# ML estimates for real and hypothetical materials

We ran ML-r2SCAN + spin-orbit coupling on Li₂LaPSe₄ [P2/m, monoclinic] and found that its spin-splitting coefficient α for conduction electrons is 0.0000 eV Å.